Machine-learning estimates for real and hypothetical materials (not calculations)

amorphous Si58B27Cu9Sr6 oxide | ML-r2SCAN with HSE06's shift (remark: a learned potential made the glass; this method failed a lab check) | real part of the refractive index at 633 nm: 1.511
amorphous ZnGeWSiOx (Zn:Ge:W:Si = 52:29:12:7) | ML-r2SCAN with HSE06's shift (remark: a learned potential made the glass; this method failed a lab check) | real part of the refractive index at 633 nm: 1.864
amorphous Zr75Sr25 oxide | ML-r2SCAN with HSE06's shift (remark: a learned potential made the glass; this method failed a lab check) | real part of the refractive index at 633 nm: 2.057
amorphous Al84Zr12Ti4 oxide | ML-r2SCAN with HSE06's shift (remark: a learned potential made the glass; this method failed a lab check) | real part of the refractive index at 633 nm: 1.784
amorphous HfBAlOx (Hf:B:Al = 75:21:4) | ML-r2SCAN with HSE06's shift (remark: a learned potential made the glass; this method failed a lab check) | real part of the refractive index at 633 nm: 1.994
amorphous AlNbOx (Al:Nb = 91:9) | ML-r2SCAN with HSE06's shift (remark: a learned potential made the glass; this method failed a lab check) | real part of the refractive index at 633 nm: 1.755
amorphous zinc tin indium oxide (Zn0.41Sn0.39In0.2O1.49) | ML-r2SCAN with HSE06's shift (remark: a learned potential made the glass; this method failed a lab check) | real part of the refractive index at 633 nm: 2.093
amorphous ZrHfMgGaOx (Zr:Hf:Mg:Ga = 68:14:13:5) | ML-r2SCAN with HSE06's shift (remark: a learned potential made the glass; this method failed a lab check) | real part of the refractive index at 633 nm: 2.121
amorphous BiKSiOx (Bi:K:Si = 48:35:17) | ML-r2SCAN with HSE06's shift (remark: a learned potential made the glass; this method failed a lab check) | real part of the refractive index at 633 nm: 1.977
amorphous Al52La21Pb14Mo13 oxide | ML-r2SCAN with HSE06's shift (remark: a learned potential made the glass; this method failed a lab check) | real part of the refractive index at 633 nm: 1.943
amorphous Hf83N14Al3 oxide | ML-r2SCAN with HSE06's shift (remark: a learned potential made the glass; this method failed a lab check) | real part of the refractive index at 633 nm: 2.088
amorphous Cr–B–N (95 at.% Cr, 2 at.% B and 3 at.% N, ρ = 3.162 g/cm³) | ML-r2SCAN with HSE06's shift (remark: a learned potential made the glass; this method failed a lab check) | real part of the refractive index at 633 nm: 2.81
amorphous InZnHfOx (In:Zn:Hf = 49:36:15) | ML-r2SCAN with HSE06's shift (remark: a learned potential made the glass; this method failed a lab check) | real part of the refractive index at 633 nm: 2.093
amorphous YZrPOx (Y:Zr:P = 56:22:22) | ML-r2SCAN with HSE06's shift (remark: a learned potential made the glass; this method failed a lab check) | real part of the refractive index at 633 nm: 1.921
amorphous Al46In44Sn10 oxide | ML-r2SCAN with HSE06's shift (remark: a learned potential made the glass; this method failed a lab check) | real part of the refractive index at 633 nm: 1.906
amorphous Ta-P-O-N (cation ratio Ta:P = 65:35, N/(N+O) = 0.32) | ML-r2SCAN with HSE06's shift (remark: a learned potential made the glass; this method failed a lab check) | real part of the refractive index at 633 nm: 2.161
amorphous InAlZnSnOx (In:Al:Zn:Sn = 53:22:19:6) | ML-r2SCAN with HSE06's shift (remark: a learned potential made the glass; this method failed a lab check) | real part of the refractive index at 633 nm: 2.007
amorphous Sn-Hf-O-N (cation ratio Sn:Hf = 54:46, N/(N+O) = 0.83) | ML-r2SCAN with HSE06's shift (remark: a learned potential made the glass; this method failed a lab check) | real part of the refractive index at 633 nm: 2.518
amorphous Zr-La-Mg-O-N (cation ratio Zr:La:Mg = 68:16:16, N/(N+O) = 0.5) | ML-r2SCAN with HSE06's shift (remark: a learned potential made the glass; this method failed a lab check) | real part of the refractive index at 633 nm: 2.496
amorphous AlTaPbOx (Al:Ta:Pb = 47:37:16) | ML-r2SCAN with HSE06's shift (remark: a learned potential made the glass; this method failed a lab check) | real part of the refractive index at 633 nm: 1.957
amorphous SiMgPOx (Si:Mg:P = 73:15:12) | ML-r2SCAN with HSE06's shift (remark: a learned potential made the glass; this method failed a lab check) | real part of the refractive index at 633 nm: 1.491
amorphous ZnWGeOx (Zn:W:Ge = 63:21:16) | ML-r2SCAN with HSE06's shift (remark: a learned potential made the glass; this method failed a lab check) | real part of the refractive index at 633 nm: 1.941
amorphous Si42Zr33Ti25 oxide | ML-r2SCAN with HSE06's shift (remark: a learned potential made the glass; this method failed a lab check) | real part of the refractive index at 633 nm: 1.904
amorphous SnZnInGeOx (Sn:Zn:In:Ge = 56:22:20:2) | ML-r2SCAN with HSE06's shift (remark: a learned potential made the glass; this method failed a lab check) | real part of the refractive index at 633 nm: 2.084